Estimated by a model fitted to DFT

Formula  Functional  Work of separation (WoS) [J m-2]
I41md TaP(103) on Pbcn W2C(111)  ML-estimated r2SCAN+rVV10  3.32
iron monoboride (210) [Pnma] on BaNbO₃(100) [Pm-3m]  ML-estimated r2SCAN+rVV10  2.49